Surrogate-model predictions

ML-predicted r2SCAN+rVV10 gives the SrNbO3(010) (Pnma)/BN(100) (F-43m) interface (remark: this method failed a lab check: work of separation) a work of separation per unit area of 2.4 J/m^2.